Estimated by a model fitted to DFT

Q: What does ML-estimated r2SCAN+rVV10 give for Cmce CoGe2(201) on P63/mmc Sr(0001)?
A: The ideal work of separation (W_sep) is 1.94 J/m2.

Task: estimate the ML-estimated r2SCAN+rVV10 result for a Pb(001)/ilmenite-type ZnTiO₃(0001) stack (remark: this method failed a lab check: a work of adhesion's change between two substrates).
Answer: separation work 0.59 J/m2

Q: What does ML-estimated r2SCAN+rVV10 give for WS₂(0001) covered by Ta₂B(101) (remark: this method failed a lab check: work of separation)?
A: The ideal work of separation (W_sep) is 1.48 J/m2.

Task: estimate the ML-estimated r2SCAN+rVV10 result for Nb(110) on Sr2TiO4(001) (K2NiF4 structure) (remark: this method failed a lab check: a work of adhesion's change between two substrates).
Answer: separation work 1.38 J/m2

Q: What does ML-estimated r2SCAN+rVV10 give for Fm-3m NbN(100) on Cmcm YGe3(010)?
A: The ideal work of separation (W_sep) is 1.97 J/m2.

Q: What does ML-estimated r2SCAN+rVV10 give for BeSiN₂(010) covered by V₅Si₃(101) (remark: this method failed a lab check: work of separation)?
A: The ideal work of separation (W_sep) is 2.79 J/m2.

Q: What does ML-estimated r2SCAN+rVV10 give for MgCu₂(111) covered by Y₅Si₃(0001)?
A: The ideal work of separation (W_sep) is 2.98 J/m2.

Q: What does ML-estimated r2SCAN+rVV10 give for AlP(111)A covered by AlAs(111)B?
A: The ideal work of separation (W_sep) is 2.86 J/m2.

Task: estimate the ML-estimated r2SCAN+rVV10 result for Pm-3m YbHg(111) on Pmmn RuB2(100).
Answer: ideal work of separation (W_sep) 2.44 J/m2

Task: estimate the ML-estimated r2SCAN+rVV10 result for rhombohedral Ga₂O₃(011̄2) covered by Mo₂C(111) (remark: this method failed a lab check: work of separation).
Answer: ideal work of separation (W_sep) 2.23 J/m2

Q: What does ML-estimated r2SCAN+rVV10 give for WN(101̄0) covered by MgPd(110)?
A: The ideal work of separation (W_sep) is 1.7 J/m2.

Q: What does ML-estimated r2SCAN+rVV10 give for Fm-3m TiC(100) on Pnma Ni2Si(001)?
A: The ideal work of separation (W_sep) is 2.93 J/m2.

Task: estimate the ML-estimated r2SCAN+rVV10 result for a Ba(110)/FeSi-type RhSi(110) stack (remark: this method has passed no lab check, and failed one on pairs that react).
Answer: separation work 2.07 J/m2

Task: estimate the ML-estimated r2SCAN+rVV10 result for ScAl₃(110) covered by BaNb₄O₆(100).
Answer: ideal work of separation (W_sep) 2.26 J/m2

Task: estimate the ML-estimated r2SCAN+rVV10 result for Pm-3m K3OI(110) on R-3m B6P(10-11).
Answer: ideal work of separation (W_sep) 0.43 J/m2

Task: estimate the ML-estimated r2SCAN+rVV10 result for NbP(101) covered by ZrTe(112̄0).
Answer: ideal work of separation (W_sep) 2.22 J/m2

Q: What does ML-estimated r2SCAN+rVV10 give for P4/mmm MnIr(101) on Fm-3m Rh(111)?
A: The ideal work of separation (W_sep) is 5.17 J/m2.

Task: estimate the ML-estimated r2SCAN+rVV10 result for Zn(0001) covered by DyH₂(111).
Answer: ideal work of separation (W_sep) 1.45 J/m2

Task: estimate the ML-estimated r2SCAN+rVV10 result for Fd-3m HfW2(100) on P-62m Pd2Si(10-10).
Answer: ideal work of separation (W_sep) 4.34 J/m2

Task: estimate the ML-estimated r2SCAN+rVV10 result for SiO₂(110) (I4̄2d) covered by RbDyO₂(101̄4).
Answer: ideal work of separation (W_sep) 2.11 J/m2

Task: estimate the ML-estimated r2SCAN+rVV10 result for SrSn(001) covered by BaAg₂(011).
Answer: ideal work of separation (W_sep) 1.27 J/m2

Task: estimate the ML-estimated r2SCAN+rVV10 result for Li₂CN₂(101) covered by ScAl₃(110) (remark: this method failed a lab check: work of separation).
Answer: ideal work of separation (W_sep) 0.64 J/m2

Q: What does ML-estimated r2SCAN+rVV10 give for PtCoO₂(0001) covered by MoP₂(111)?
A: The ideal work of separation (W_sep) is 5.02 J/m2.

Q: What does ML-estimated r2SCAN+rVV10 give for Pd₃Te₂(010) covered by ScB₂(112̄0)?
A: The ideal work of separation (W_sep) is 2.72 J/m2.